ML-r2SCAN+U gives a neutral Pb vacancy in PbBi12O20 [I23] (Pb-rich) a defect formation energy of 4.99 eV.
ML-DFT-r2SCAN predicts that a neutral O vacancy in Cu3ZrO5 [Pnn2] (O-rich) has a defect formation energy of 2.47 eV.
ML-DFT-r2SCAN gives a neutral Se vacancy in Y8Sc3Te4P3PtSe4 [P-4m2] (Se-rich) a defect formation energy of 4.68 eV.
ML-r2SCAN+rVV10 gives the neutral Sb vacancy in Zr2TaSb3Se2S8 [P1] (Sb-rich) a defect formation energy of 0.16 eV.
ML-DFT-r2SCAN gives the neutral Cs vacancy in Cs2Bi4Se7 [P2_1/m] (Cs-rich) a defect formation energy of 3.56 eV.
ML-r2SCAN+rVV10 predicts that the neutral Ge vacancy in ZnGa2GeAs4 [P-42c] (Ge-rich) has a defect formation energy of 2.54 eV.
ML-DFT-r2SCAN gives a neutral W vacancy in W3Cu [Fm-3m] (W-rich) a defect formation energy of 2.13 eV.
ML-r2SCAN+rVV10 predicts that a neutral Se vacancy in Ti2GePtSe6 [P31m] (Se-rich) has a defect formation energy of 1.82 eV.
ML-DFT-r2SCAN predicts that the neutral Eu vacancy in Eu6RuO12 [R-3] (Eu-rich) has a defect formation energy of 9.27 eV.
ML-DFT-r2SCAN gives a neutral Hf vacancy in Hf3Ti4C8N15 [Cc] (Hf-rich) a defect formation energy of 5.60 eV.
ML-DFT-r2SCAN predicts that the neutral Sr vacancy in Sr3MgRh2O9 [P-3m1] (Sr-rich) has a defect formation energy of 8.40 eV.
ML-DFT-r2SCAN gives the neutral In vacancy in Au5InTe [P4/mmm] (In-rich) a defect formation energy of 0.78 eV.
ML-DFT-r2SCAN predicts that the neutral O vacancy in Sr6RuO8 [Fm-3m] (O-rich) has a defect formation energy of 5.01 eV.
ML-r2SCAN+rVV10 predicts that a neutral P vacancy in Cd2P2Se6 [R-3] (P-rich) has a defect formation energy of 2.51 eV.
ML-HSE06+D3 predicts that the neutral Se vacancy in BiSbSe3 [Pnma] (Se-rich) has a defect formation energy of 1.77 eV.
ML-HSE06+D3 gives the neutral Te vacancy in Cd3Ga2Te6 [C2] (Te-rich) a defect formation energy of 2.12 eV.